Estimates, from a fitted model

ML-estimated lattice thermal conductivity [W/(m K)]:
Cu0.003Tl0.007Bi2S3: 0.98
Ba2CdN2: 1.91
Ca0.6Sr0.4Cl2: 1.49
Hf2YbSb2: 4.24
Se5SiSb0.6Ta2.4: 2.77
AgBTe2: 1.64
GeBr2S: 1.36
Al10Pb6S21 (C2/m, No. 12): 1.75
LaZn2Na5S6: 1.22
YbGdW3Se9: 2.19
Sr0.9024Eu0.0376Fe4Sb12.08: 1.68
TaInCo: 5.7
Sr11Sn4Zn2As14: 1.05
Pb0.68Sn0.32S (Pnma, No. 62): 0.68
NdAgP2: 3.39
CsCoAs: 2.44
SmMg0.9Zn0.1In: 2.92
Sr5Ga2Fe6: 2.49
SrMg2P2: 6.4
CdCu(NiSb)2: 2.26
CuPdGe6 (Im-3, No. 204): 2.46
IrOS: 39.6
La3InW3O15: 1.34
HfSbRh: 12.5